Estimates, from a fitted model

# ML-estimated elastic constant C11 [gigapascals]; ML-estimated enthalpy of formation from the elements [eV/at.]; ML-estimated hardness [gigapascals]; ML-estimated atomic volume Ω [Å³]; ML-estimated Debye temperature Θ_D [kelvin]
Na3Be2PSe5 = 55 -0.91 2.3 22.3 235
ReCo2 = 416 0.00 6.5 11.96 467